Surrogate-model predictions

{"compound": "monoclinic HfO2", "system": "sulfur substituting for oxygen next to interstitial cobalt", "method": "surrogate HSE06", "remark": "shallow levels aren't counted", "thermodynamic +5/+4 level above the valence band [eV]": 1.18}